Learned estimates of DFT results for real and hypothetical materials (not simulated directly):

[ML-DFT-r2SCAN] Zr2TcAl3 in R-3m: ω_p = 3.3 eV
[ML-DFT-r2SCAN] Zr3AuZn2 in P4/mmm: bulk modulus B_0 = 122 GPa